{"formula": "Hf on AlGaN2(10-10)", "xc": "ML-r2SCAN with HSE06 band edges", "remark": "this method failed a lab check", "n-type SBH [eV]": 1.42}